Ta$_{2}$AlC/AlGaAs$_{2}$ (001) by ML-r2SCAN with HSE06 band edges (remark: this method failed a lab check) -> Schottky barrier height for electrons 0.68 eV
Zn3Si16Ni19 (P-3m1) by ML-r2SCAN, from the Fermi surface -> ⟨ω$_{p}$⟩ 3.94 eV
H$_{18}$C$_{20}$N$_{7}$ (Amm2) by ML-r2SCAN+rVV10 -> G 6.2 GPa
zirconium (P6$_{3}$/mmc), Sc in dilute solid solution by ML-DFT (r2SCAN) -> ΔH$_{sol}$ (elemental solute reference) -0.02 eV
AgGaSnS$_{4}$ (I-4) by ML-hybrid DFT (HSE06) -> ε$_{∞}$ 5.56
CuAu(101) on Sr-ended SrZrO3(101) (orthorhombic perovskite structure) by ML-r2SCAN+rVV10 with HSE06 band edges -> Schottky barrier height for electrons 2.33 eV
amorphous As$_{8}$Te$_{68}$Se$_{24}$ by ML-r2SCAN with HSE06's shift (remark: a learned potential made the glass; this method failed a lab check) -> predicted Tauc band gap 0.61 eV
RbCdCuSnO$_{4}$ (P4/nmm) by ML-DFT (r2SCAN) -> G 28.9 GPa
MgWO4 (I41/a), (101) surface, from the bulk band edges by ML-hybrid DFT (HSE06) -> ionization potential 8.08 eV
Rb$_{2}$TaZn$_{2}$Cu$_{3}$O$_{10}$ (Pnma) by ML-DFT (r2SCAN) -> enthalpy of formation -1.53 eV/atom
K$_{2}$FeNp$_{3}$S$_{12}$ (P-1) by ML-r2SCAN+U -> predicted E$_{gap}$ 0.63 eV
Li (110) deposited on WSi$_{2}$ (001) (molybdenum disilicide type) by ML-r2SCAN+rVV10 (remark: this method failed a lab check) -> work of separation 2.42 J m⁻²
Sc$_{2}$GaP (Cmcm), (010)-oriented surface by ML-DFT (r2SCAN) -> electron work function 4.03 eV
ScAl3Ga12N16 (Cm), Fe on Ga's site by an ML model of the study of a defect (r2SCAN, against HSE06's band edges) (remark: further charges may be stable) -> defect formation energy E$_{f}$ (E$_{F}$ at midgap, most favorable chemical potentials) 1.22 eV
junction between InAlAs (In fraction 0.9375) and AlAsSb (Sb fraction 0.6875) (substrate: InP(001)) by ML-HSE06 + spin-orbit coupling (remark: this method failed a lab check) -> conduction-band offset (second layer minus the first layer) 0.99 eV
orthorhombic BaB$_{2}$Se$_{6}$ (001) on top of antifluorite Li$_{2}$O (111) by ML-r2SCAN+rVV10 (remark: this method failed a lab check) -> work of separation 0.22 J m⁻²
Ni$_{3}$OSn$_{2}$ (P6/mmm) by ML-DFT (r2SCAN) -> K$_{0}$ 139 GPa
Os(0001) on Sr-ended SrZrO3(010) (orthorhombic perovskite structure) by ML-r2SCAN+rVV10 (remark: this method failed a lab check) -> work of separation 0.99 J m⁻²
Rb$_{4}$Ba$_{2}$MoRu$_{3}$O$_{14}$ (P1) by ML-DFT (r2SCAN) -> m$_{h}$* 18.6 m0
Mg$_{2}$LaAlS$_{5}$ (Cmc2$_{1}$) by ML-r2SCAN and r2SCAN+rVV10 -> ε$_{∞}$ 5.43
bilayer NbRuTe4 by ML-r2SCAN+rVV10 (remark: this method failed a lab check) -> work of separation 0.372 J m⁻²
ZnGa3ON3 (P1), S on N's site by ML-hybrid DFT (HSE06) (remark: further charges may be stable) -> (0/+) charge transition level above the VBM 2.62 eV
NaTaO3/LaAl0.5Sc0.5O3 on SrTiO3(001) by an ML model of a dielectric-dependent hybrid + spin-orbit coupling (remark: this method failed a lab check) -> conduction-band offset (second layer minus the first layer) 2.23 eV
amorphous (Al$_{2}$O$_{3}$)$_{0.538}$(SiO$_{2}$)$_{0.323}$(MgO)$_{0.138}$ by ML-DFT (r2SCAN) (remark: a learned potential made the glass) -> predicted gap with tail states 4.20 eV